Predictions of a model fitted to DFT for materials that may not exist (not calculations):

| crystal | functional | remark | valence offset (film less substrate) [eV] |
|---|---|---|---|
| P4/nmm praseodymium oxybromide (001)/Ia-3 lanthanum oxide (110) heterojunction | ML-r²SCAN+rVV10 with HSE06 band edges | 4f levels left out | -2.42 |
| Fm-3m calcium fluoride (111)/P-4m2 Si3Ge(112) [diamond structure (110)] heterojunction | ML-r²SCAN+rVV10 with HSE06 band edges | - | -6.14 |